According to ML-r²SCAN, SrPd4Au2 (I4/mmm, No. 139) has an interband ε2 at 1.5 eV of 20.2. According to ML-r²SCAN, MgIr4In3 (R-3m, No. 166) has an interband ε2 at 1.5 eV of 21.0. At the ML-r²SCAN level, Ga3In5 (P4/mmm) shows an interband ε2 at 1.5 eV of 32.0. At the ML-r²SCAN level, Al4SnTe2 (Cmcm, No. 63) shows an interband ε2 at 1.5 eV of 22.1. At the ML-r²SCAN level, Mg2Sc3Ga13Pd4 (P21/m, No. 11) shows an interband ε2 at 1.5 eV of 36.9. According to ML-r²SCAN, Sc7Pt3Sb2 (Cmmm) has an interband ε2 at 1.5 eV of 18.5. According to ML-r²SCAN, MgCuAgAu (F-43m, No. 216) has an interband ε2 at 1.5 eV of 2.52. At the ML-r²SCAN level, Mo2AlIr5 (Amm2, No. 38) shows an interband ε2 at 1.5 eV of 37.6. At the ML-r²SCAN level, Sr2MnFePd4Pt (Cmmm, No. 65) shows an interband ε2 at 1.5 eV of 23.0. According to ML-r²SCAN, La2Pd3RhGa4 (P-4m2, No. 115) has an interband ε2 at 1.5 eV of 19.6. At the ML-r²SCAN level, NbFeBC (P4/nmm, No. 129) shows an interband ε2 at 1.5 eV of 30.1. At the ML-r²SCAN level, Ca5Sc (C2/m) shows an interband ε2 at 1.5 eV of 12.0. At the ML-r²SCAN level, VMo2In (Ama2, No. 40) shows an interband ε2 at 1.5 eV of 37.4. According to ML-r2SCAN+U, Ca2SbO4 (I4/mmm, No. 139) has an interband ε2 at 1.5 eV of 0.210. At the ML-r²SCAN level, ZrVZn4 (F-43m) shows an interband ε2 at 1.5 eV of 26.8. At the ML-r²SCAN level, AgAl5 (I4/mcm, No. 140) shows an interband ε2 at 1.5 eV of 43.8.